A fitted model's guesses for possibly hypothetical materials (not first-principles results)

ZnLuRbTe3 (space group Cmcm, orthorhombic) by ML-r2SCAN+rVV10, quasi-harmonic to first order -> mean linear thermal expansion coefficient at 300 K from r2SCAN 20.2 ×10⁻⁶ K⁻¹
PtY2Ge (space group Amm2, orthorhombic) by ML-r2SCAN, quasi-harmonic to first order -> mean linear thermal expansion coefficient at 300 K from r2SCAN 11.0 ×10⁻⁶ K⁻¹
TiV2O7 (space group Cmmm) by ML-r2SCAN, quasi-harmonic to first order -> mean linear thermal expansion coefficient at 300 K from r2SCAN 4.7 ×10⁻⁶ K⁻¹
Ga3PtPd2Zr3 (space group P-6, hexagonal) by ML-r2SCAN, quasi-harmonic to first order -> mean linear thermal expansion coefficient at 300 K from r2SCAN 9.8 ×10⁻⁶ K⁻¹
CaGdZr10 (space group Pmmm) by ML-r2SCAN, quasi-harmonic to first order -> mean linear thermal expansion coefficient at 300 K from r2SCAN 8.2 ×10⁻⁶ K⁻¹
TiNb5Sb2 (space group P-4m2) by ML-r2SCAN+rVV10 -> mean linear CTE at 300 K 7.5 ×10⁻⁶ K⁻¹
Sr7CoGe7Os3Pt21 (space group P4mm) by ML-r2SCAN, quasi-harmonic to first order -> mean linear thermal expansion coefficient at 300 K from r2SCAN 10.1 ×10⁻⁶ K⁻¹
Pd2NiCo15Zr (space group I4/mmm, tetragonal) by ML-r2SCAN -> mean linear CTE at 300 K 11.8 ×10⁻⁶ K⁻¹
ZnMn2C (space group R-3m, rhombohedral) by ML-r2SCAN -> mean linear CTE at 300 K 12.3 ×10⁻⁶ K⁻¹
Be5BO5N (space group P3m1) by ML-r2SCAN -> mean linear CTE at 300 K 4.3 ×10⁻⁶ K⁻¹
GaTa2 (space group I4/mcm, tetragonal) by ML-r2SCAN -> mean linear CTE at 300 K 6.7 ×10⁻⁶ K⁻¹
Fe4Pd3PtSi16 (space group P4/mmm) by ML-r2SCAN, quasi-harmonic to first order -> mean linear thermal expansion coefficient at 300 K from r2SCAN 9.0 ×10⁻⁶ K⁻¹